Estimates for ideal, clean interfaces

Crystal  Functional  Remark  Work of separation per unit area [J/m2]
tetragonal Ta2Ni(110) deposited on tetragonal Th2N2Te(102)  ML-estimated r²SCAN+rVV10  this method failed a lab check: work of separation  2.51
rhombohedral Ni3Se2(10-11) deposited on cubic VN(100)  ML-estimated r²SCAN+rVV10  -  1.13